At the ML-r²SCAN level, monoclinic BiScTe$_2$ (space group C2/c) shows a daylight through a 10 nm film of 26.0 %.
According to ML-r²SCAN, Rh6In2Co (space group Fm-3m) has a daylight through a 10 nm film of 19.8 %.
According to ML-r²SCAN, cubic Ba$_6$In$_2$C (space group Fm-3m) has a daylight through a 10 nm film of 42.2 %.
At the ML-r²SCAN level, rhombohedral Ac$_3$Pt$_8$Au (space group R3m) shows a daylight through a 10 nm film of 20.7 %.
According to ML-r²SCAN, tetragonal Al$_{12}$In$_3$Pd (space group P4/mmm) has a daylight through a 10 nm film of 10.5 %.
According to ML-r²SCAN, tetragonal SrIrGe$_2$Si (space group I4mm) has a daylight through a 10 nm film of 34.4 %.
According to ML-r²SCAN, tetragonal UCo$_5$Sb$_4$Ir$_2$Ru$_4$F$_{14}$ (space group I4/mmm) has a daylight through a 10 nm film of 38.8 %.
At the ML-r²SCAN level, tetragonal Ca$_3$ThIn$_4$ (space group P4/mmm) shows a daylight through a 10 nm film of 24.4 %.